# Surrogate-model predictions (not simulated directly)

At the ML-r²SCAN+rVV10 with HSE06 band edges level, PbBrF(001) grown on Ca4Al6O13(100) shows a band offset VBM(PbBrF) − VBM(Ca4Al6O13) of -0.70 eV. According to ML-r²SCAN+rVV10 with HSE06 band edges, BiNbO4(010) grown on SrMg2As2(0001) has a band offset VBM(BiNbO4) − VBM(SrMg2As2) of -2.78 eV. According to ML-r²SCAN+rVV10 with HSE06 band edges, R-3m GeSb2Te4(0001) on P63mc ZnS(10-10) [4H polytype] has a band offset VBM(GeSb2Te4) − VBM(ZnS) of 1.38 eV. According to ML-r²SCAN+rVV10 with HSE06 band edges, P41212 MgAs4(100) on F-43m GaN(100) has a band offset VBM(MgAs4) − VBM(GaN) of 1.62 eV. According to ML-r²SCAN+rVV10 with HSE06 band edges, R-3m GeSb2Te4(0001) on P-31m Li2ZrF6(20-21) has a band offset VBM(GeSb2Te4) − VBM(Li2ZrF6) of 6.64 eV. According to ML-r²SCAN+rVV10 with HSE06 band edges, ZnPdF6(01-12) grown on K3Sb(0001) has a band offset VBM(ZnPdF6) − VBM(K3Sb) of -2.92 eV. According to ML-r²SCAN+rVV10 with HSE06 band edges, YSF(0001) grown on ScAlN2(100) [wurtzite (11-20)] has a band offset VBM(YSF) − VBM(ScAlN2) of -0.70 eV. At the ML-r²SCAN+rVV10 with HSE06 band edges level, ZnO(11-20) grown on AgGaS2(101) shows a band offset VBM(ZnO) − VBM(AgGaS2) of -1.13 eV. At the ML-r²SCAN+rVV10 with HSE06 band edges level, LuNbO4(010) grown on Ba3GeO(010) shows a band offset VBM(LuNbO4) − VBM(Ba3GeO) of -4.63 eV. According to ML-r²SCAN+rVV10 with HSE06 band edges, cubic ZnS(110) grown on CuGaS2(110), lattice match 2 has a band offset VBM(ZnS) − VBM(CuGaS2) of -0.90 eV. According to ML-r²SCAN+rVV10 with HSE06 band edges, SmSI(0001) grown on ferroelectric orthorhombic ZrO2(100) (remark: 4f levels left out) has a band offset VBM(SmSI) − VBM(ZrO2) of 1.59 eV. At the ML-r²SCAN+rVV10 with HSE06 band edges level, Ca4Al6O13(100) grown on Sb2Te3(0001) shows a band offset VBM(Ca4Al6O13) − VBM(Sb2Te3) of -2.00 eV.